- intermetallic CrPt5 in Cmmm, orthorhombic: ML-r2SCAN formation energy with SOC -0.21 eV atom⁻¹